Estimates, from a fitted model

# ML-estimated volume per atom [Å³ per atom]; ML-estimated formation enthalpy [eV per atom]; ML-estimated incompressibility [GPa]; ML-estimated Debye temperature [K]; ML-estimated modulus of elasticity [GPa]
FeP2ClO5: 14.1 -2.12 47 391 68
LiGe18C14O40: 15.6 -1.37 26 310 40.2
As2 Fe3 Se9 Tl3: 26 -0.33 24 156 28.3
Cd5 Cl1 O9 Sc3: 13.7 -2.40 130 360 115
C12H8F2MnN4Se2 (P-1): 12.6 -0.12 16 252 19.6
orthorhombic Cs2 Mg1 S8 Si3 (#19): 27 -1.27 20 221 27.8
Ce2 Cu1 K1 O4: 16.5 -2.87 90 330 103
F6 Mg1 O2: 13.3 -1.26 15 290 28.7
B3 Cs2 H18 K3 S8: 16.9 -0.55 11 207 15.1
C8 F8 O1 Se1: 13.1 -0.94 10 201 11.6
As2 Ca1 O10 P2: 12.5 -2.26 67 476 107
NaAl0.8Fe0.2Ge: 21 -0.22 42 279 57
Cu1 Se7 Sr1 V2: 23 -0.85 32 192 38.2
EuAgS2: 22 -1.39 64 220 63
Ag1 I1 S1 Sr1: 28 -1.39 36 182 43.5
Ag6 Ba3 In1 Se9 Sm1: 26 -1.12 44 186 50
Hg2 Te3 Tl1: 31 -0.21 25 113 31.2
Ca0.99La0.01MgSn: 27 -0.59 46 314 73
Cl1 F6 N2 Na1 O4: 13.8 -0.81 14 212 16.7
Nb9Pb12O20F29: 14.8 -2.65 53 247 66
Ba3 O4: 19.5 -2.59 69 260 72
Ag1 Ba1 S3 Y1: 24 -1.89 55 263 76
Mg2TlF5: 14.0 -3.28 57 338 80
Ca2 K1 O15 Re3 Zr1: 15.1 -2.42 47 295 61